## MgZr3C2 [P63/mmc]
ML-DFT (r2SCAN) results
Im ε_inter at ħω = 1 eV: 27.9

## MgIrTeO6 [P-31c, #163]
ML-DFT (r2SCAN) results
atomic volume: 11.2 Å3/atom